Estimated by a model fitted to DFT

Crystal  Symmetry  Case  Functional  Remark  Result
cubic Y2O3  Ia-3  Sn on Y's site next to Sn on Y's site  ML-hybrid DFT (HSE06)  -  binding energy E_b for (Sn_Y–Sn_Y)^•• from Sn_Y^• + Sn_Y^• (positive if bound) 0.03 eV
wurtzite AlN  -  diffusion of the Cd_Al-V_Al complex, 4- charge state  ML-DFT (r2SCAN)  -  migration barrier 2.43 eV
rutile SnO2  P42/mnm  Hf on Sn's site next to Sr on Sn's site  ML-predicted hybrid DFT (HSE06)  -  binding energy E_b for Fermi level at the valence band maximum (positive if bound) 0.32 eV
zinc blende GaAs  F-43m  In_Ga-Hf_Ga pair  surrogate hybrid DFT (HSE06)  -  binding energy E_b for (Hf_Ga–In_Ga)^• from Hf_Ga^• + In_Ga^× (positive if bound) 0.01 eV
ordered Hf0.5Zr0.5O2  Pc  Na_i-Sr_Zr pair, atomically ordered alloy  ML-hybrid DFT (HSE06)  -  binding energy E_b for (Sr_Zr–Na_i)′′′ from Sr_Zr′′ + Na_i′ (positive if bound) 0.26 eV
wurtzite GaN  P63mc  I on N's site next to interstitial Li  ML-estimated hybrid DFT (HSE06)  shallow levels aren't counted  trap level E_t − E_v (3+/+) 2.43 eV
β-Ga2O3  -  C_i diffusion, 2+ charge state  surrogate hybrid DFT (HSE06)  -  migration barrier 1.2 eV
diamond cubic Si  Fd-3m  Mn_i-C_i pair  ML-estimated hybrid DFT (HSE06)  -  binding energy E_b for (C_i–Mn_i)^× from C_i^× + Mn_i^× (positive if bound) 2.25 eV
alpha-quartz SiO2  -  F_i-Cu_i pair  ML-estimated hybrid DFT (HSE06)  shallow levels aren't counted  trap depth E_c − E_t (0/2−) 1.04 eV
A-type La2O3  -  H_i-Ti_La pair  ML-predicted hybrid DFT (HSE06)  shallow levels aren't counted  trap level E_t − E_v (2+/0) 3.25 eV
alpha-Al2O3  R-3c  Ni on Al's site next to interstitial O  ML-predicted hybrid DFT (HSE06)  shallow levels aren't counted  trap depth E_c − E_t (3−/4−) 1.03 eV
cubic scandia  Ia-3  complex formed by a Na-for-Sc substitution and a N interstitial defect  surrogate hybrid DFT (HSE06)  shallow levels aren't counted  trap level E_t − E_v (2−/3−) 3.4 eV
monoclinic HfO2  P21/c  Se on O's site next to a vacancy of O  ML-hybrid DFT (HSE06)  shallow levels aren't counted  trap level E_t − E_v (2+/+) 4.07 eV
3C-SiC  -  diffusion of the W_C-V_C complex, 2+ charge state  ML-estimated DFT (r2SCAN)  -  migration barrier 5.3 eV
bixbyite In2O3  Ia-3  F_i-As_In pair  ML-estimated hybrid DFT (HSE06)  -  binding energy E_b for neutral defects (positive if bound) 2.01 eV
anatase TiO2  -  F_i diffusion, 1- charge state  surrogate DFT (r2SCAN)  -  migration barrier 0.58 eV
zircon-type ZrSiO4  -  diffusion of the C_O-V_O complex, neutral charge state  ML-predicted hybrid DFT (HSE06)  -  migration barrier 2.26 eV
TiC  Fm-3m  In migration by the vacancy mechanism, rock-salt, on C's site, paired with a vacancy of C  ML-DFT (r2SCAN)  -  migration barrier 5.77 eV
rutile GeO2  -  diffusion of the S_O-V_O complex, 2+ charge state  ML-DFT (r2SCAN)  -  migration barrier 2.53 eV
beta-Si3N4  P63/m  Sr_Si-Sc_Si pair  ML-estimated hybrid DFT (HSE06)  -  binding energy E_b for (Sc_Si–Sr_Si)^× from Sc_Si′ + Sr_Si^• (positive if bound) 0.86 eV
zinc blende Si0.5Ge0.5  F-43m  H_i-Sn_Si pair, atomically ordered alloy  ML-estimated hybrid DFT (HSE06)  -  binding energy E_b for (Sn_Si–H_i)^• from Sn_Si^× + H_i^• (positive if bound) 0.08 eV
rhombohedral LaAlO3  -  F_i-Na_La pair  estimated hybrid DFT (HSE06)  -  binding energy E_b for (Na_La–F_i)^× from Na_La′ + F_i^• (positive if bound) 1.47 eV
h-BN  -  Sn_B-Hf_B pair  ML-hybrid DFT (HSE06)  -  binding energy E_b for neutral defects (positive if bound) 2.27 eV
zinc blende GaP  F-43m  Zr_Ga-La_Ga pair  estimated hybrid DFT (HSE06)  -  binding energy E_b for Fermi level in the middle of the gap (positive if bound) 0.12 eV